Machine-learning estimates, not calculations

crystal & functional & work of separation W$_{sep}$ [J m⁻²] \\
\hline
cubic Pd$_{13}$Te$_3$(111) on top of cubic Ag(111) & ML-predicted r2SCAN+rVV10 & 2.41 \\